{"compound": "P63/mmc MoTe2(0001)/Pnma TiSi(001) stack", "method": "ML-r2SCAN+rVV10", "remark": "this method failed a lab check", "work of separation [J/m2]": 0.7}